None of the values below was calculated or measured; each is a machine-learned estimate of what the named method would yield. Some random noise has been added.

Result for the Hf_i defect at the interface of PtGe2 (CaCl2 type) on Ge(111) (remark: an idealized interface), ML-estimated r2SCAN level, segregation energy (dopant energy at the best interface site minus that inside the semiconductor): -2.7 eV.
For the defect-pair binding energy for Na substituting for La paired with C on the O sublattice at nearest-neighbour distance in LaAlO3 (R-3c) (remark: all defects neutral), the ML-estimated HSE06 value is 0.4 eV.
Estimated neutral-state binding energy for a defect pair in GaAs (F-43m) with an interstitial Hf atom next to the Cr_i defect (ML-estimated HSE06): 1.3 eV.
Within ML-estimated r2SCAN, the interfacial work of separation for an interface holding 0.33 ML of C between In(101) and SrMoO3(110) (cubic perovskite structure) (remark: not checked against measurements) comes to about 0.5 J/m2.
For the Ag interstitial bound to the vacancy-centred Zn4V cluster in silicon, the attachment energy (one extra neutral interstitial joining a neutral cluster, positive if bound) at the ML-estimated HSE06 level of theory is 2.63 eV.
Question: For the Cr (bcc)/Ge(001) interface with a single C interstitial (remark: an idealized interface), what is the segregation energy (dopant energy at the best interface site minus that inside the semiconductor) in ML-estimated r2SCAN? Answer: about -4.02 eV.
According to ML-estimated HSE06, the defect-defect binding energy for a pair of adjacent defects in Si comprising the Na_i defect and Pd on a host lattice site (remark: all defects neutral) equals 1.2 eV.
The complex binding energy (sum of the two neutral formation energies minus that of the neutral pair) obtained with ML-estimated HSE06 for the Bi-on-Cd substitution and the Be_Cd substitutional defect on neighbouring sites in CdTe (F-43m) is 0.6 eV.
We consider the Al (fcc)/SiGe(001) heterointerface hosting S at an interstitial site (remark: an idealized interface), for which the ML-estimated r2SCAN segregation energy (minimum dopant energy over interface sites minus its energy within the semiconductor) is -3.8 eV.
The predicted defect-pair binding energy (all species neutral, positive for attraction) for a single Au atom replacing Te next to one P atom in place of a host Mo atom in monolayer MoTe2, using ML-estimated HSE06, is 1.4 eV.
System: an extra Cl atom between lattice sites paired with Al on the Sn sublattice at nearest-neighbour distance in SnO2; functional: ML-estimated HSE06; pair binding strength (energy by which the neutral pair lies below its separate neutral constituents): 1.9 eV.
